Values estimated by a neural network for materials that may not exist:

Task: estimate the ML-DFT (r2SCAN) result for an AlAg₂BTe₂S₂(0 1 0) slab (P2₁/m, No. 11).
Answer: ionization potential 5.29 eV

Q: What does ML-DFT (r2SCAN) give for the (010) surface of Ca4SnBi4 (Cmce)?
A: The r2SCAN Ead(OOH) is 2.17 eV.

Q: What does ML-hybrid DFT (HSE06) give for Sr₃Cl₂F₄ (P4/nmm, No. 129)?
A: The predicted electronic band gap is 7.47 eV.

Q: What does ML-r²SCAN+rVV10 give for a dilute Pt solute in Sb (R-3m)?
A: The solution energy relative to the elemental solute is 0.11 eV.

Q: What does ML-DFT (r2SCAN) give for an IrAs(0 0 1) slab (Pnma, No. 62)?
A: The γ_surf is 0.85 J/m2.

Q: What does ML-r²SCAN+rVV10 with HSE06 band edges give for P-6m2 MoP(0001) on C2/m AlNbO4(20-1), fit 3 (remark: this method failed a lab check)?
A: The electron injection barrier is 1.32 eV.

Task: estimate the ML-DFT (r2SCAN) result for SmTa₃(PO₄)₆ (R3, No. 146).
Answer: total (electronic + ionic) dielectric constant 9.9

Q: What does ML-r²SCAN+rVV10 with HSE06 band edges give for a film of Pd(111) on ZnO(10−10)?
A: The electron injection barrier is 0.67 eV.

Task: estimate the ML-r²SCAN+rVV10 result for LiV2F12 (P-1).
Answer: E_form -2.74 eV per atom

Q: What does ML-r²SCAN+U give for ZnHf2N4 (P1)?
A: The hole mass is 1.14 m0.

Q: What does ML-r²SCAN with HSE06 band edges give for a Hf₅Sn₃ contact to Ge(111) (remark: this method failed a lab check)?
A: The electron injection barrier is 0.57 eV.

Q: What does ML-hybrid DFT (HSE06) give for Li₁₃NbTe₂I₁₉ (C2/c, No. 15)?
A: The predicted electronic band gap is 1.51 eV.

Q: What does ML-DFT (r2SCAN) give for the As–Sb antisite pair in ordered ZnSb₀.₅As₀.₅ (Pca2₁, No. 29) (charge: 0)?
A: The E_f (close antisite pair) is 0.13 eV.

Task: estimate the ML-r²SCAN+rVV10 result for a Bi₂MoTe₂(1 2 1) slab (Pmm2, No. 25).
Answer: γ_surf 0.46 J/m2

Q: What does ML-r²SCAN+rVV10 give for NbTe₂(20-1) (C2/m) with a Rb₂Se(110) (Fm-3m) overlayer (remark: this method failed a lab check)?
A: The ideal work of separation is 0.38 J/m2.

Task: estimate the ML-r²SCAN+rVV10 with HSE06 band edges result for ZnPtF₆(01-12) (R-3) deposited on InP(111)B (F-43m), fit 2.
Answer: valence-band edge of the film above that of the substrate -2.96 eV